These calculated values have been blurred a little, so none is exact

A Ga vacancy beside Sc in place of one Ga atom in wurtzite GaN (P63mc) was studied in approximate HSE06 (remark: Sc_Ga–v_Ga can rearrange into a lower defect), where its binding energy for all-neutral constituents equals 0.26 eV.

The first-neighbour pair formed by the O monovacancy and Y substituting for Ti in anatase TiO2 was studied in approximate HSE06 (remark: Y_Ti–v_O(+1) is lower with its parts further apart), where its pair binding energy for a Fermi level at mid-gap equals 0.07 eV.

Vacancy-assisted F on O sites (with V_O), q = +3 in Al2O3 (corundum) was studied in approximate r2SCAN (remark: The guest and the vacancy have formal charges of one sign, so they may repel, and be kept together only by the definition), where its activation energy for migration (in all three dimensions) equals 1.55 eV.

The Ni_Rh–V_Rh complex in fcc Rh was studied in approximate r2SCAN, where its migration barrier (in all three dimensions) equals 1.46 eV.

The C_O-H_i pair in monoclinic ZrO2 (P21/c) was studied in approximate HSE06 (remark: C_O–H_i(+5) may not be converged), where its (+5/+3) level measured from the valence band maximum equals 2.54 eV.

C on Si's site next to interstitial N in 4H-SiC (P63mc) was studied in approximate HSE06 (remark: C_Si–N_i(+1) can rearrange into a lower defect; the host may rearrange around C_Si–N_i(+1); C_Si–N_i(0) can rearrange into a lower defect; C_Si–N_i can rearrange into a lower defect), where its E(+1/0) − E_VBM equals 1.18 eV.

Within approximate HSE06, a sulfur atom occupying an arsenic site next to selenium at an arsenic site in zinc-blende GaAs (F-43m) (remark: the host may rearrange around S_As–Se_As(0)) is found to have a binding energy (positive if they attract) (between neutral defects) of -0.23 eV.

Migration of interstitial S in InP (F-43m) (zinc-blende, charge 0) was studied in approximate r2SCAN, where its diffusion barrier (in all three dimensions) equals 0.9 eV.

Migration of interstitial Be in BN (P63/mmc) (hexagonal, charge +2) was studied in approximate HSE06, where its migration energy (within the (0 0 1) plane) equals 0.51 eV.

Within approximate HSE06, a complex of niobium on the hafnium site and the oxygen vacancy in monoclinic HfO2 is found to have a neutral binding energy of 0.76 eV.

A vacancy on the In site in c-In2O3 was studied in approximate HSE06 (remark: v_In(+2) can rearrange into a lower defect; the host may rearrange around v_In(+2); the host may rearrange around v_In(+1)), where its transition level above valence band (+2/+1) equals 0.68 eV.

Sulfur substituting for nitrogen next to a Si_Al substitution in wurtzite AlN (P63mc) was studied in approximate HSE06, where its +2/+1 level, VBM-referenced equals 4.4 eV.

O-site S with an adjacent O vacancy with charge +2 in SnO (tetragonal) was studied in approximate r2SCAN, where its kinetic barrier to long-range diffusion (within the (0 0 1) plane) equals 0.96 eV.

Within approximate r2SCAN, Zn_Ti bound to a nearest-neighbour Ti vacancy in rock-salt TiN is found to have a migration barrier (in all three dimensions) of 3.69 eV.

W at a site normally held by In adjacent to the Zn_Ga substitutional defect in crystalline InGaZnO4, with Ga and Zn ordered in rows was studied in approximate HSE06 (remark: W_In(+3) may not be converged), where its fixed-charge binding energy (q = +2) equals 1.18 eV.

A vacant O site as a nearest neighbour of a single Y atom replacing Hf in hafnon, HfSiO4 was studied in approximate HSE06, where its thermodynamic charge transition level (-1/-2) from the valence band equals 6.81 eV.